Predictions of a model fitted to DFT for known or invented materials (not simulated directly):

Crystal & Space group & Case & Method & Remark & Result \\
\hline
KFrGeBr4 & P2 & - & ML-HSE06 & - & estimated band gap 3.0 eV \\
Ge24Si45Se31 glass & - & - & ML-r²SCAN+rVV10 & a learned potential made the glass & density (d) 3.8 g/cm3 \\
terbium palladium germanide (TbPdGe) & Imm2 & - & ML-r²SCAN & - & shear elastic modulus 53 GPa \\
Si3Sc/a-Al2O3 interface & - & - & ML-r²SCAN & a learned potential made the glass; this method failed a lab check & effective work function 3.8 eV \\
monolayer GaTe contacted by TaSe2 & - & - & ML-r²SCAN+rVV10 & - & work of separation without relaxation 0.3 J/m^2 \\
ZrTb4O4Se4 & C2/m & - & ML-HSE06 & - & high-frequency relative permittivity 6.0 \\
(ZnO)0.751(Ga2O3)0.087(In2O3)0.069(SnO2)0.092 glass & - & - & ML-r²SCAN+rVV10 & a learned potential made the glass & Young's modulus of elasticity 101 GPa \\
TiSrOF4 & Pbcn & - & ML-HSE06 & - & high-frequency relative permittivity 2.6 \\
CuTa16Cr7O48 & P1 & - & ML-r²SCAN+U & - & estimated band gap 0.4 eV \\
potassium sodium zinc phosphide (K3NaZnP14) & Pmma & temperature: 300 & ML-r²SCAN & - & isotopically pure average lattice thermal conductivity at 300 K (r2SCAN, BTE) 0.4 W/m·K \\
silver indium tin sulfide (AgInSnS4) & Imma & - & ML-HSE06 & - & high-frequency relative permittivity 6.7 \\
YZr/a-Al2O3 interface, interfacial oxygen 7 nm⁻² & - & - & ML-r²SCAN & a learned potential made the glass; this method failed a lab check & effective work function 3.2 eV \\
CaMg2Cl6 & P-31m & - & ML-r²SCAN & - & high-frequency relative permittivity 2.8 \\
Cs2AsS5 & P-1 & (102) face & ML-r²SCAN+rVV10 & - & IP 4.7 eV \\
lithium zirconium silver oxide (Li6Zr5Ag4O15) & Fddd & - & ML-r²SCAN & - & mh* 2.3 m_0 \\
cobalt chromium oxide (CoCrO3) & R-3 & (0001) face, from the bulk band edges & ML-r²SCAN+U & - & IP 5.2 eV \\